{"formula": "Zn3Na4Se5", "sg": "Pnma", "xc": "ML-r2SCAN", "66 component of the elastic stiffness tensor in Voigt notation [GPa]": 18.7}